Machine-learning estimates, not calculations

Task: estimate the surrogate r²SCAN+rVV10 result for a titanium disilicide (001) [Fddd]/K₂MgH₄(001) [I4/mmm] stack (remark: this method failed a lab check: work of separation).
Answer: work of separation per unit area 0.8 J/m2

Task: estimate the surrogate r²SCAN+rVV10 result for a Ta₃Al₂C(100) [P4₁32]/yttrium pyrogermanate (001) [P4₃2₁2] stack (remark: this method failed a lab check: work of separation).
Answer: work of separation per unit area 2.4 J/m2

Q: What does surrogate r²SCAN+rVV10 give for a tungsten(110) [Im3̄m]/thorium tetrachloride (101) [I4₁/amd] stack (remark: this method failed a lab check: work of separation)?
A: The work of separation per unit area is 0.7 J/m2.

Q: What does surrogate r²SCAN+rVV10 give for Fm-3m Ag(111) on Ibam Ba2ZnBi2(011) (remark: this method failed a lab check: work of separation)?
A: The work of separation per unit area is 1.2 J/m2.

Q: What does surrogate r²SCAN+rVV10 give for a SrMg(110) [Pm3̄m]/KNdS₂(0001) [R3̄m] stack (remark: this method failed a lab check: work of separation)?
A: The work of separation per unit area is 0.2 J/m2.

Task: estimate the surrogate r²SCAN+rVV10 result for P42/nmc ZrO2(101) on Fm-3m Li2Se(111).
Answer: work of separation per unit area 0.7 J/m2

Task: estimate the surrogate r²SCAN+rVV10 result for Pnma NiSi(011) on C2/m Zn2V2O7(111) (remark: this method failed a lab check: work of separation).
Answer: work of separation per unit area 1.6 J/m2

Q: What does surrogate r²SCAN+rVV10 give for Fm-3m Al(110) on R-3 ZnPtF6(01-12) (remark: this method failed a lab check: work of separation)?
A: The work of separation per unit area is 1.4 J/m2.

Q: What does surrogate r²SCAN+rVV10 give for Pb(111) on OsB2(210) (ruthenium diboride structure) (remark: this method has passed no lab check, and failed one on pairs that react)?
A: The interface separation energy is 1.5 J/m2.

Task: estimate the surrogate r²SCAN+rVV10 result for a platinum(100) [Fm3̄m]/iridium monosilicide (101) [Pnma] stack.
Answer: work of separation per unit area 4.4 J/m2

Q: What does surrogate r²SCAN+rVV10 give for a divanadium carbide (110) [Pbcn]/Zr₃GeO₈(001) [I4̄2m] stack (remark: this method failed a lab check: work of separation)?
A: The work of separation per unit area is 2.8 J/m2.

Q: What does surrogate r²SCAN+rVV10 give for an indium monotelluride (110) [Fm3̄m]/cesium zirconium chloride (110) [Fm3̄m] stack (remark: this method failed a lab check: work of separation)?
A: The work of separation per unit area is 0.2 J/m2.

Q: What does surrogate r²SCAN+rVV10 give for a tetraindium triselenide (010) [Pnnm]/lanthanum copper oxyselenide (102) [P4/nmm] stack?
A: The work of separation per unit area is 0.5 J/m2.

Task: estimate the surrogate r²SCAN+rVV10 result for a pentatitanium trisilicide (101̄0) [P6₃/mcm]/FeAl₆(100) [Cmcm] stack.
Answer: work of separation per unit area 3.3 J/m2

Task: estimate the surrogate r²SCAN+rVV10 result for a Zr₃Al₃C₅(0001) [P6₃/mmc]/cadmium tin arsenide (110) [I4̄2d] stack (remark: this method failed a lab check: work of separation).
Answer: work of separation per unit area 1.7 J/m2

Task: estimate the surrogate r²SCAN+rVV10 result for a lanthanum scandate (001) [Pnma]/boron arsenide (110) [F4̄3m] stack.
Answer: work of separation per unit area 1.6 J/m2

Q: What does surrogate r²SCAN+rVV10 give for an Ir₂Si(010) [Pnma]/copper(110) [Fm3̄m] stack?
A: The work of separation per unit area is 3.7 J/m2.

Q: What does surrogate r²SCAN+rVV10 give for a thorium monotelluride (110) [Pm3̄m]/niobium disilicide (101̄0) [P6₂22] stack?
A: The work of separation per unit area is 2.3 J/m2.

Q: What does surrogate r²SCAN+rVV10 give for a tantalum(110) [Im3̄m]/gadolinium scandate (100) [Pnma] stack (remark: this method failed a lab check: work of separation)?
A: The work of separation per unit area is 2.4 J/m2.

Q: What does surrogate r²SCAN+rVV10 give for a titanium trialuminide (112) [I4/mmm]/magnesium antimonate (001) [P4₂/mnm] stack (remark: this method failed a lab check: work of separation)?
A: The work of separation per unit area is 4.3 J/m2.

Q: What does surrogate r²SCAN+rVV10 give for a thorium(111) [Fm3̄m]/TbHg(100) [Pm3̄m] stack?
A: The work of separation per unit area is 2.5 J/m2.

Q: What does surrogate r²SCAN+rVV10 give for a sodium hydride (100) [Fm3̄m]/hafnium germanate (001) [I4₁/a] stack?
A: The work of separation per unit area is 0.8 J/m2.

Q: What does surrogate r²SCAN+rVV10 give for a potassium fluoride (100) [Fm3̄m]/calcium selenide (100) [Fm3̄m] stack?
A: The work of separation per unit area is 0.4 J/m2.

Task: estimate the surrogate r²SCAN+rVV10 result for a silver aluminum selenide (110) [I4̄2d]/thorium tetrachloride (101) [I4₁/amd] stack.
Answer: work of separation per unit area 0.5 J/m2

Q: What does surrogate r²SCAN+rVV10 give for a cobalt(111) [Fm3̄m]/magnesium antimonide (011̄1) [P3̄m1] stack (remark: this method failed a lab check: work of separation)?
A: The work of separation per unit area is 1.7 J/m2.

Q: What does surrogate r²SCAN+rVV10 give for a nickel(II) sulfide (101̄1) [R3m]/tungsten mononitride (101̄0) [P6̄m2] stack?
A: The work of separation per unit area is 0.9 J/m2.

Task: estimate the surrogate r²SCAN+rVV10 result for a LaRh(010) [Cmcm]/tantalum disilicide (0001) [P6₄22] stack.
Answer: work of separation per unit area 2.7 J/m2

Task: estimate the surrogate r²SCAN+rVV10 result for a NdCd(110) [Pm3̄m]/silicon(110) [Fd3̄m] stack (remark: this method failed a lab check: work of separation).
Answer: work of separation per unit area 2.6 J/m2

Task: estimate the surrogate r²SCAN+rVV10 result for P63/mmc Tc(0001) on P4/mcc NbTe4(110).
Answer: work of separation per unit area 1.9 J/m2

Task: estimate the surrogate r²SCAN+rVV10 result for a vanadium aluminum carbide (0001) [P6₃/mmc]/trivanadium silicide (111) [Pm3̄n] stack.
Answer: work of separation per unit area 4.7 J/m2

Task: estimate the surrogate r²SCAN+rVV10 result for a zirconium monotelluride (112̄0) [P6̄m2]/LaAsTe(001) [Pnma] stack (remark: this method failed a lab check: work of separation).
Answer: work of separation per unit area 0.9 J/m2

Q: What does surrogate r²SCAN+rVV10 give for P-3m1 Ti2O(01-11) on I4/m Nb5Se4(110)?
A: The work of separation per unit area is 2 J/m2.